Output of a DFT surrogate for possibly hypothetical materials (not simulated directly)

formula & symmetry & functional & bulk elastic modulus [GPa] \\
\hline
La$_{2}$MnSnSe$_{5}$ & No. 36 & ML-r²SCAN+rVV10 & 55 \\
NiAg$_{2}$F$_{5}$ & Pbam & ML-r²SCAN+U & 79 \\
Zn$_{3}$Au$_{5}$ & P4/mmm & ML-r²SCAN & 138 \\
W$_{3}$YB$_{4}$ & Pmm2 & ML-r²SCAN & 260 \\